ML-r2SCAN predicts that the (001) surface of BiAuS2 (P21/m) (from the bulk band edges) has an ionization energy of 5.5 eV.

ML-HSE06 on a learned potential's paths gives phosphorus hopping between interstitial positions in AsPSe$_{3}$ (Pnn2) (ion charge: 2, path: the easiest) a migration energy of 0.6 eV.

ML-r²SCAN+rVV10 with HSE06 band edges predicts that the Si$_{3}$N$_{4}$(10$\bar{1}$0) (α-silicon nitride type)/Pd(111) interface has an E$_{c}$ − E$_{F}$ at the interface of 4.4 eV.

ML-r2SCAN predicts that WFe$_{3}$ (211) (P4$_{2}$/mmc) has a surface energy σ of 2.8 J/m2.

ML-r²SCAN+rVV10 predicts that HgAlPSe (11$\bar{2}$0) (R3m) (from the bulk band edges) has an ionization energy of 5.6 eV.

ML-r²SCAN+rVV10 predicts that 1L GeSe supported on HfN(100) has an energy per unit area to separate the interface into unrelaxed slabs of 1.7 J/m2.

ML-r²SCAN with hybrid band edges predicts that Ga$_{0.9}$Sc$_{0.1}$O$_{0.91}$N$_{0.39}$ on Si (remark: a learned potential made the glass; this method failed a lab check) has a conduction band discontinuity (insulator relative to the semiconductor) of -0.4 eV.

ML-r2SCAN gives HfO$_{2}$ with a largely disordered PtTl metal gate, with 7 O/nm² at the interface (remark: a learned potential made the glass) a work per unit area to separate the interface without relaxation of 2.3 J/m2.